# Machine-learning estimates

- Sr12CaAl3 in P4/mmm: ML-DFT-r2SCAN volume 43 Å3/atom
- FeN2C2 in C2/m: ML-DFT-HSE06 optical anisotropy Δn 0.54
- Gd3Co2Ge3 in Cmcm: ML-DFT-r2SCAN absolute DOS spin polarization at E_F 6 %
- Cu3AlTe4 in Pmn21: ML-r2SCAN+rVV10 plasma frequency along the direction where it is lowest 2.9 eV
- BiMnTaO6 in P312: ML-DFT-HSE06 estimated E_g^dir 2.3 eV
- Y2Cu8SiAg in Pm: ML-DFT-r2SCAN Drude plasma energy (maximum over directions) 4.5 eV
- MgZn2MnS4 in I-42m: ML-DFT-r2SCAN mean sound speed 3.1 km s⁻¹
- Co2Al2Te5 in P63/mmc: ML-r2SCAN+rVV10 degree of spin polarization of the current 57 %